These calculated values have been blurred a little, so none is exact

compound, symmetry, case, theory, remark, result
silicon (Si), -, "migration of the Al interstitial, q=+1", approximate DFT-r2SCAN, -, migration barrier (at least along [1 0 -1]) 0.62 eV
fluorite-type calcium fluoride, -, "migration of the Al interstitial, q=+3", approximate DFT-r2SCAN, "2 of the search's elastic bands or relaxations gave no result, which could hide a lower path", migration barrier (in all three dimensions) 1.8 eV
aluminum arsenide (AlAs), -, "migration of the W interstitial, q=0", approximate DFT-HSE06, "At the highest saddle the closed shell isn't the lowest electronic state; If the spin changes on the way, to 2 unpaired electrons, the barrier in r2SCAN could be as low as 2.65 eV", migration barrier (in all three dimensions) 2.48 eV
hexagonal boron nitride, -, "migration of the Fe interstitial, q=+1, unpaired electrons: 3", approximate DFT-HSE06, -, migration barrier (within the (0 0 1) plane) 0.25 eV
germanium (Ge), -, "migration of the W interstitial, q=0", approximate DFT-r2SCAN, "At the highest saddle the closed shell isn't the lowest electronic state; If the spin changes on the way, to 2 unpaired electrons, the barrier in r2SCAN in the smaller cell could be as low as 0.76 eV; If the spin changes on the way, to 4 unpaired electrons, the barrier in r2SCAN in the smaller cell could be as low as 0.84 eV", migration barrier (in all three dimensions) 0.85 eV
ordered ferroelectric HZO, -, "migration of the Cr interstitial, q=+3, unpaired electrons: 3", approximate DFT-HSE06, -, migration barrier (along [1 0 0]) 3.64 eV
InGaZnO4, P2/m, "S migration by the interstitial mechanism, ordered crystalline, charge 0", approximate DFT-HSE06, -, migration barrier (along [0 1 0]) 0.79 eV
ordered zinc blende SiGe, -, "migration of the H interstitial, q=+1", approximate DFT-r2SCAN, -, migration barrier (in all three dimensions) 0.81 eV
HfO2, Pca21, "Be migration by the interstitial mechanism, polar orthorhombic, charge +2", approximate DFT-HSE06, -, migration barrier (along [0 0 1]) 1.4 eV
wurtzite beryllium oxide, -, "migration of the He interstitial, q=0", approximate DFT-r2SCAN, -, migration barrier (along [0 0 1]) 2.39 eV
magnesium oxide (MgO), -, "migration of the Sb interstitial, q=+5", approximate DFT-r2SCAN, "1 of the search's elastic bands or relaxations gave no result, which could hide a lower path; In r2SCAN another form that isn't compact lies up to 0.5 eV below the one that the barrier counts from", migration barrier (in all three dimensions) 3.87 eV
bulk 2H-tungsten disulfide, -, "migration of the B interstitial, q=-1", approximate DFT-r2SCAN, -, migration barrier (within the (0 0 1) plane) 1.94 eV